Estimated by a model fitted to DFT

gold(111) [Fm-3m] covered by aluminum(110) [Fm-3m] by ML-r2SCAN+rVV10 -> separation work 2.52 J/m^2
calcium dialuminate (100) [C2/c] covered by tantalum borate (110) [I4_1/amd] by ML-r2SCAN+rVV10 -> separation work 1.51 J/m^2
silica(10-10) [P3_221] covered by Nb5B6(010) [Cmmm] by ML-r2SCAN+rVV10 (remark: this method failed a lab check: work of separation) -> separation work 3.54 J/m^2
R-3c Al2O3(0001) on P-3m1 SrZn2P2(0001) by ML-r2SCAN+rVV10 -> separation work 1.11 J/m^2